# Surrogate-model predictions for real and hypothetical materials

Mn3CoIn2 in P-6m2, (0001) surface; ML-DFT (r2SCAN); specific surface energy: 1.04 J m⁻²
Ca3WO6 in Ia-3; ML-DFT (r2SCAN); B0: 125 GPa